Properties predicted by machine learning for known or invented materials (not simulated directly).

Crystal, Functional, Remark, Formation energy [eV/atom]
amorphous Zn58In33Sn9 oxide, ML-r2SCAN+rVV10, a learned potential made the glass, -1.65